Task: estimate the ML-r²SCAN+rVV10 result for ruthenium aluminide (110) on a TaN-terminated ε-TaN-structured tantalum nitride (11−21) substrate (remark: this method failed a lab check).
Answer: work of separation 3.5 J/m²